At the ML-r²SCAN+rVV10 level, a (201)-oriented surface of Ba2PtH4 (Pmmn, orthorhombic) shows an ionization potential of 3.15 eV.
At the ML-r²SCAN+U level, the (001) surface of CuAl4GeO9 (P-1) shows an ionization potential of 7.03 eV.
At the ML-r2SCAN level, the (101) surface of Na2GdCl5 (Pnma) shows an ionization potential of 7.36 eV.
According to ML-r2SCAN, a (0001)-oriented surface of KBeAsO4 (R-3, rhombohedral) has an ionization potential of 5.48 eV.
According to ML-r²SCAN+rVV10, the (001) surface of CIF3 (Cmce) has an ionization potential of 7.07 eV.
At the ML-r²SCAN+rVV10 level, the (11-1) surface of Ba2NiAs2 (P21/c) shows an ionization potential of 2.81 eV.
According to ML-r²SCAN+rVV10, a (11-22)-oriented surface of Sr5Se4S (P3m1, trigonal) has an ionization potential of 4.64 eV.
According to ML-r2SCAN, the (11-3) surface of Ba2YSbO6 (P21/c) has an ionization potential of 5.45 eV.
At the ML-r2SCAN level, a (10-10)-oriented surface of ZnAl12O19 (P63/mmc, hexagonal) shows an ionization potential of 6.41 eV.
At the ML-r2SCAN level, a (100)-oriented surface of Mg2Ga6TeS28 (P21/c, monoclinic) shows an ionization potential of 5.94 eV.
At the ML-r2SCAN level, a (11-20)-oriented surface of K4Li3Cs2Ga3F18 (P-3m1, trigonal) shows an ionization potential of 8.32 eV.
At the ML-r2SCAN level, a (100)-oriented surface of Ba2Sr4Ge9O24 (Pbcm, orthorhombic) shows an ionization potential of 5.99 eV.
According to ML-r²SCAN+rVV10, the (11-20) surface of Cs2Y2SeS3 (P3m1) has an ionization potential of 4.33 eV.
At the ML-r2SCAN level, the (100) surface of Ba3Sr3Cu2Ni2O10 (P-1) shows an ionization potential of 2.96 eV.
According to ML-r2SCAN, a (010)-oriented surface of ZnInAlSiN4 (Pc, monoclinic) has an ionization potential of 5.25 eV.
According to ML-r²SCAN+rVV10, a (10-1)-oriented surface of KRbCd5As4 (P21/c, monoclinic) has an ionization potential of 3.48 eV.
At the ML-r2SCAN level, a (100)-oriented surface of Mg2ZnBr4 (Pnma, orthorhombic) shows an ionization potential of 5.73 eV.
According to ML-r2SCAN, a (0001)-oriented surface of BaP2 (R-3m, rhombohedral) has an ionization potential of 2.36 eV.
According to ML-r2SCAN, the (111) surface of Cs2LiCr(CN)6 (Fm-3m) has an ionization potential of 5.63 eV.
According to ML-r2SCAN, a (210)-oriented surface of C2H12Cl4N4O2OsS2 (P-4, tetragonal) has an ionization potential of 5.25 eV.
According to ML-r²SCAN+rVV10, a (101)-oriented surface of Ba2VBr6 (P21/c, monoclinic) has an ionization potential of 5.22 eV.
At the ML-r²SCAN+rVV10 level, a (111)-oriented surface of TlGa3O6 (Pna21, orthorhombic) shows an ionization potential of 6.87 eV.
At the ML-r²SCAN+U level, a (101)-oriented surface of Ca2CuO2I2 (P4/mnc, tetragonal) shows an ionization potential of 5.40 eV.
At the ML-r²SCAN+U level, the (01-12) surface of CuRhO2 (R-3m) shows an ionization potential of 4.96 eV.
According to ML-r²SCAN+U, a (100)-oriented surface of CaMg(O2)2 (C2, monoclinic) has an ionization potential of 5.35 eV.
According to ML-r2SCAN, the (111) surface of Bi2InS4F (C2/m) has an ionization potential of 6.00 eV.
According to ML-r²SCAN+rVV10, a (101)-oriented surface of Rb2SbCl5 (Pnma, orthorhombic) has an ionization potential of 6.08 eV.
According to ML-r²SCAN+rVV10, a (110)-oriented surface of GeS2 (I-42d, tetragonal) has an ionization potential of 6.37 eV.
At the ML-r2SCAN level, a (011)-oriented surface of Ca7SiN6 (Ibam, orthorhombic) shows an ionization potential of 2.45 eV.
At the ML-r2SCAN level, the (010) surface of Ba9Sn11O30 (P1) shows an ionization potential of 4.85 eV.
At the ML-r²SCAN+rVV10 level, the (121) surface of C13H6F5N (P-1) shows an ionization potential of 6.02 eV.
According to ML-PBEsol, a (10-12)-oriented surface of Sr3Ca2Ac10O20 (P-3, trigonal) has an ionization potential of 3.88 eV.